ML-r2SCAN+rVV10 predicts that Tl(0001) on top of VN(110) (rock salt structure) (remark: this method failed a lab check) has a work of separation (WoS) of 1.46 J m⁻².
ML-r2SCAN gives Cu on AlAs(001) an interface energy of 1.20 J m⁻².
ML-r2SCAN+rVV10 with HSE06 band edges gives P63/mmc Na3Sb(0001) on P42/nmc ZrO2(001) a valence band discontinuity ΔEv (positive if higher in the film) of 4.75 eV.
ML-r2SCAN+rVV10 gives amorphous Si0.6Bi0.23Li0.09P0.08O1.79 (remark: a learned potential made the glass) a modulus of elasticity of 56 GPa.
ML-r2SCAN+rVV10 gives Bi(0001) on Sr-ended SrZrO3(101) (orthorhombic perovskite structure) (remark: this method failed a lab check) a work of separation (WoS) of 0.37 J m⁻².
ML-r2SCAN gives a cubic LaO8Pt6Th(211) slab [Pm-3] a *NH3 adsorption energy ΔE from r2SCAN of -1.65 eV.
ML-HSE06 gives RbV3O6(SeO3)2 [P63] an ion-clamped dielectric constant of 3.78.
ML-HSE06 predicts that orthorhombic O6Sn2Zr [Cmmm] has a predicted electronic band gap of 3.44 eV.